| compound | space group | functional | Drude plasma energy (maximum over directions) [eV] |
|---|---|---|---|
| Cr9Si3WN6 | P-1 | ML-DFT (r2SCAN) | 1.96 |
| Zr<sub>6</sub>Sn<sub>2</sub>Si | P-62m | ML-DFT (r2SCAN) | 4.20 |